Values estimated by a neural network.

Within ML-r2SCAN meta-GGA, the AuAgFe$_2$Nd$_2$La$_2$C$_2$(110) surface [P$\bar{1}$, #2] is found to have a workfunction of 2.83 eV.
Within ML-r2SCAN+rVV10 with HSE06 band edges, the interface between iron(110) and orthorhombic perovskite-type lanthanum gallate (010) is found to have a φ$_{Bn}$ of 2.42 eV.
Ba3Li2Pu6MgPd4S16 [P4mm] was studied in ML-r2SCAN meta-GGA, where its ħω_p equals 0.71 eV.
LiVMoSi [F-43m] was studied in ML-r2SCAN, quasi-harmonic to first order, where its α$_V$/3 at room temperature (r2SCAN) equals 8.8 ppm/K.
Cu$_3$Mo/hafnium silicate was studied in ML-r2SCAN meta-GGA (remark: a learned potential made the glass; this method failed a lab check), where its EWF equals 4.18 eV.
gadolinite-(Y) (FeBe$_2$Y$_2$Si$_2$O$_{10}$) was studied in ML-r2SCAN+U (remark: without LO-TO splitting), where its highest optical phonon frequency at Γ equals 1029 cm^-1.
Within ML-r2SCAN meta-GGA, Ba2Be3ZnSi2Ag4S12 [R3m] is found to have an electron effective mass of 0.38 m_e.
Within ML-r2SCAN meta-GGA, paired Eu-on-Ti and Ti-on-Eu antisites in TiEuP [P6$_3$/mmc, #194] (charge: 0) is found to have a swap energy ΔE$_{swap}$ for two nearby atoms of 2.94 eV.
Within ML-r2SCAN meta-GGA, Ga$_5$Pd$_3$Sc$_2$ [Cmc2$_1$, #36] is found to have a shear modulus G of 36.6 GPa.
Cs$_2$PbO$_6$H$_6$ [P2$_1$, #4] was studied in ML-r2SCAN meta-GGA, where its electron effective mass equals 0.60 m_e.
Within ML-r2SCAN, quasi-harmonic to first order, La$_2$RaO$_4$ [Fd$\bar{3}$m, #227] is found to have an α$_V$/3 at room temperature (r2SCAN) of 6.5 ppm/K.
Within ML-r2SCAN meta-GGA, Pr$_2$O$_2$S [P6$_3$/mmc, #194] is found to have an effective mass of holes of 1.35 m_e.